According to ML-r2SCAN with HSE06 band edges, Te_Sb in PtSiSb (Pbca) (remark: further charges may be stable) has a transition level ε(+1/0) measured from the VBM of 0.35 eV.